Estimates from a network trained on simulations (not first-principles results)

Calculations on Fm-3m Pb(111) on C2/c Bi2Se3O10(11-1) with ML-r2SCAN+rVV10 with HSE06 band edges (remark: this method failed a lab check) yield a barrier height Φ_Bp of 3.77 eV.

With ML-r2SCAN+rVV10 with HSE06 band edges, we obtain for Ta2C(0001) on ZnGeN2(010) (remark: this method failed a lab check) a barrier height Φ_Bp of 2.53 eV.